A fitted model's guesses for materials that may not exist.

* V<sub>2</sub>Cu(NiO<sub>4</sub>)<sub>2</sub> (#12): ML-r2SCAN meta-GGA longitudinal sound speed 6.63 km/s
* Ra2SnO4 (I4/mmm): ML-r2SCAN meta-GGA longitudinal sound speed 4.54 km/s
* RhPt2Cu5 (I4/mmm): ML-r2SCAN meta-GGA longitudinal sound speed 4.59 km/s
* Ca8Y12NiPt7 (P1): ML-r2SCAN meta-GGA longitudinal sound speed 3.46 km/s
* In-Ag-Zn compound InAgZn<sub>2</sub> (#123): ML-r2SCAN meta-GGA longitudinal sound speed 3.33 km/s
* NiPd3Zn4 (P4/mmm): ML-r2SCAN meta-GGA longitudinal sound speed 4.83 km/s
* CaMg7Sc2Zn2Ga3 (R-3m): ML-r2SCAN meta-GGA longitudinal sound speed 5.43 km/s
* Zr-Mg-Al compound Zr<sub>4</sub>Mg<sub>5</sub>Al (#83): ML-r2SCAN meta-GGA longitudinal sound speed 5.48 km/s
* hafnium titanium arsenide HfTi<sub>7</sub>As<sub>8</sub> (#225): ML-r2SCAN meta-GGA longitudinal sound speed 5.85 km/s
* scandium rhodium fluoride ScRhF<sub>6</sub> (#148): ML-r²SCAN+U longitudinal sound speed 3.99 km/s
* Ba-Ni-V compound BaNiV<sub>9</sub> (#194): ML-r2SCAN meta-GGA longitudinal sound speed 5.11 km/s
* Ca-Pt-V compound Ca<sub>5</sub>PtV<sub>4</sub> (#123): ML-r2SCAN meta-GGA longitudinal sound speed 4.19 km/s
* RbBaSrBiAs<sub>2</sub>Pd<sub>4</sub> (#99): ML-r²SCAN+rVV10 longitudinal sound speed 3.13 km/s
* barium samarium titanium oxide BaSmTi<sub>2</sub>O<sub>5</sub> (#123): ML-r²SCAN+U longitudinal sound speed 6.46 km/s
* Ba-Ag-Al compound BaAgAl (#187): ML-r2SCAN meta-GGA longitudinal sound speed 3.26 km/s
* Ca-Th-Zn compound CaTh<sub>6</sub>Zn<sub>6</sub> (#71): ML-r2SCAN meta-GGA longitudinal sound speed 3.37 km/s
* CaAu2Sb2 (C2/m): ML-r²SCAN+rVV10 longitudinal sound speed 3.18 km/s
* FSeP (#12): ML-r2SCAN meta-GGA longitudinal sound speed 2.96 km/s
* germanium disulfide (GeS<sub>2</sub>) (#14): ML-r²SCAN+rVV10 longitudinal sound speed 3.14 km/s
* palladium hafnium nitride PdHf<sub>3</sub>N<sub>2</sub> (#194): ML-r2SCAN meta-GGA longitudinal sound speed 5.10 km/s
* La-Fe compound LaFe<sub>8</sub> (#139): ML-r2SCAN meta-GGA longitudinal sound speed 4.86 km/s
* Sr2O2In (P4/mbm): ML-r2SCAN meta-GGA longitudinal sound speed 4.66 km/s
* Ta-Ir-In compound TaIr<sub>3</sub>In<sub>2</sub> (#123): ML-r2SCAN meta-GGA longitudinal sound speed 4.46 km/s
* Co5Mn4Ga (P4/mmm): ML-r2SCAN meta-GGA longitudinal sound speed 6.36 km/s
* Au5YGa6 (Immm): ML-r2SCAN meta-GGA longitudinal sound speed 3.38 km/s
* GdLu3Ti24Pd4 (Imm2): ML-r2SCAN meta-GGA longitudinal sound speed 5.13 km/s
* Ag2Se (P212121): ML-r2SCAN meta-GGA longitudinal sound speed 3.22 km/s
* Zn2WO4(TeO3) (I-4): ML-r2SCAN meta-GGA longitudinal sound speed 3.75 km/s
* Cs-Mg-Cd-Pb compound Cs<sub>4</sub>MgCdPb<sub>2</sub> (#9): ML-r2SCAN meta-GGA longitudinal sound speed 2.07 km/s
* sodium zinc aluminum sulfide NaZn<sub>2</sub>AlS<sub>4</sub> (#36): ML-r²SCAN+rVV10 longitudinal sound speed 5.20 km/s
* rubidium nickel rhodium fluoride RbNiRhF<sub>6</sub> (#149): ML-r²SCAN+U longitudinal sound speed 3.96 km/s
* tantalum platinum sulfide Ta<sub>2</sub>PtS<sub>5</sub> (#8): ML-r²SCAN+rVV10 longitudinal sound speed 3.50 km/s